Estimates from a network trained on simulations

We ran ML-DFT (r2SCAN) on LiDy<sub>2</sub>Rh intermetallic (space group Fm-3m, No. 225) and found that its electron-phonon resistivity at 300 K is 18.9 μΩ-cm.
We ran ML-DFT (r2SCAN) on the (2-11) face of AsP<sub>3</sub>Sc<sub>2</sub>W<sub>3</sub> (space group P1, No. 1) and found that its E<sub>surf</sub> is 1.55 J m⁻².